Machine-learning estimates, not calculations

## monoclinic HfO2 in P21/c, As_O-La_Hf pair
ML-HSE06 results
energy released by the reaction As_O(+2) + La_Hf(-1) → As_O–La_Hf(+1): 1.07 eV

## 4H-SiC in P63mc, complex of Sb on the C sublattice and Be on the C sublattice at nearest-neighbour separation
estimated HSE06 results
charge-conserving binding energy for Be_C(-2) + Sb_C(+1) → Be_C–Sb_C(-1): 1.09 eV

## α-quartz SiO2, Br_O substitutional defect paired with a vacant O site at nearest-neighbour distance
ML-predicted HSE06 results
binding energy with the Fermi level at mid-gap: 0.79 eV